compound; space group; case; theory; remark; formation energy with Fermi level in mid gap [eV]
AlGeTe; R-3m; F on Te's site, in the growth that favours it most; ML-r2SCAN+rVV10 with HSE06 band edges; further charges may be stable; 1.9
SrSnF6; #148; strontium-site lanthanum, in the growth limit that most favours this defect; ML-r2SCAN with HSE06 band edges; further charges may be stable; -0.9
YHf10CoNi12As14; I-4; As on Ni's site, in the growth that favours it most; ML-r2SCAN with HSE06 band edges; further charges may be stable; 2.0
RbCdCl3; #62; cadmium-site lithium, in the growth limit that most favours this defect; ML-r2SCAN+rVV10 with HSE06 band edges; further charges may be stable; 0.3